{"compound": "MoErO4F", "space_group": "P21/c, No. 14", "system": "Y_Er", "method": "ML-HSE", "remark": "further charges may be stable; 4f levels left out", "transition level above valence band (+1/0) [eV]": 0.88}
{"compound": "ZnCd4S5", "space_group": "R3m, No. 160", "system": "S_Zn", "method": "ML-r2SCAN+rVV10 with HSE06 band edges", "remark": "further charges may be stable", "transition level above valence band (+1/0) [eV]": 0.60}